Machine-learning estimates for real and hypothetical materials (not calculations).

## Au(001) on Nb2C(0001) (anti-CdI2 structure)
ML-r2SCAN+rVV10 results
remark: this method failed a lab check
separation work: 4.20 J/m2

## Pb2GaTaO6 in R3
ML-r²SCAN results
high-frequency relative permittivity: 5.64

## amorphous Si53Nb34Hf13 oxide
ML-r2SCAN with HSE06's shift results
remark: a learned potential made the glass; this method failed a lab check
estimated Tauc-plot optical bandgap: 4.65 eV

## junction between GaSb and Cd0.3125Mg0.6875Se0.875Te0.125 on a (001) In0.25Al0.75Sb substrate
ML-HSE06 with spin–orbit coupling results
remark: this method failed a lab check
E_c(Cd0.3125Mg0.6875Se0.875Te0.125) - E_c(GaSb): 0.16 eV

## Y6Tl2N in No. 225
ML-GGA-PBEsol results
electrical resistivity at 300 K: 88 uOhm cm

## CaAgSi2 in No. 63
ML-r²SCAN results
rigidity modulus: 41.3 GPa

## HTeI in P21/c, at 300 K
ML-r2SCAN+rVV10 results
phonon thermal conductivity of the isotopically pure crystal: 0.83 W m⁻¹ K⁻¹

## Sr2AlSbO6 in Pm, Al and Sb on each other's sites, charge: 0
ML-r²SCAN results
ΔE for site exchange of a nearby atom pair: 0.88 eV

## ordered Rb2Ba0.5Sr0.5Cd2O4 in No. 121
ML-r²SCAN results
hole effective mass m_p*: 2.64 m₀

## In0.8125Ga0.1875P/Al0.875Ga0.125As0.0625Sb0.9375 on GaSb(001)
ML-HSE06 with spin–orbit coupling results
remark: this method failed a lab check
E_v(In0.8125Ga0.1875P) - E_v(Al0.875Ga0.125As0.0625Sb0.9375): -0.37 eV

## Ba4Th2TeAs4N4 in No. 139
ML-r2SCANh results
static dielectric constant: 24.0

## (101) TaNiSi2 surface in No. 62
ML-r²SCAN results
surface energy σ: 2.11 J/m2